Values estimated by a neural network:

formula & functional & density (d) [g/cm³] \\
\hline
amorphous Ge85Mg15 oxide & an ML model of a learned potential & 3.3 \\
a-SiLaOxNy (Si:La = 72:28, O:N = 84:16) & an ML model of a learned potential & 3.7 \\
a-Ga0.22Sb0.18Te0.44S0.16 & an ML model of a learned potential & 5.2 \\
amorphous Al62Mg31Ta7 oxide & an ML model of a learned potential & 3.5 \\
a-Si0.52La0.37Ti0.11O1.815 & an ML model of a learned potential & 4.1 \\
a-Ge0.09Sb0.44Se0.47 & an ML model of a learned potential & 5.2 \\
a-Ga0.08Ge0.26Te0.66 & an ML model of a learned potential & 5.3 \\
a-Si0.48Mg0.44Al0.08O1.52 & an ML model of a learned potential & 2.6 \\